# A fitted model's guesses for real and hypothetical materials

[ML-r²SCAN shifted to the HSE06 gap] La3SrOs2O9 [P21/c]: birefringence Δn at long wavelengths = 0.31